Estimated by a model fitted to DFT

At the ML-r2SCAN level, interstitial molybdenum diffusion in α-quartz GeO2 (q = +3) shows a migration barrier of 1.12 eV.
At the ML-estimated HSE06 level, a copper dopant on a silicon site neighboring the chromium interstitial in zircon (O4SiZr) shows a pair binding energy for Cu_Si⁰ + Cr_i³⁺ → (Cu_Si-Cr_i)³⁺ (positive = bound) of 1.2 eV.